Calculated results with some random noise added

| crystal | symmetry | case | method | remark | result |
|---|---|---|---|---|---|
| alpha-Al2O3 | R-3c | complex of a Ca atom occupying an Al site and an extra, interstitial Cu atom | approximate HSE06 | - | E_B (neutral) 7.54 eV |
| antiferrodistortive SrTiO3 | - | substitutional Al on the Ti sublattice next to Mg replacing a Ti atom | approximate HSE06 | sensitive to the host's soft mode; the perfect host can distort, which the reference lacks; the host may rearrange around Al_Ti–Mg_Ti(0); the host may rearrange around Mg_Ti(0) | binding energy (positive if they attract) (between neutral defects) 0.31 eV |
| bixbyite Sc2O3 | - | nearest-neighbor pair of a H_i interstitial and a N atom occupying an O site | approximate HSE06 | - | energy lowering upon pairing, N_O(+2) + H_i(+1) → N_O–H_i(+3) -0.58 eV |
| cubic BN | - | C replacing a N atom next to Mg replacing a B atom | approximate HSE06 | - | binding energy (attraction positive) for C_N(0) + Mg_B(0) → C_N–Mg_B(0) 2.03 eV |